Neural-network predictions for real and hypothetical materials

[ML-r²SCAN] Sr2YbRuO6 in C2, #5: stiffness coefficient c11 = 240 GPa
[ML-r²SCAN] ZrVSi in P4/nmm, #129: TD derived from the average phonon frequency = 485 K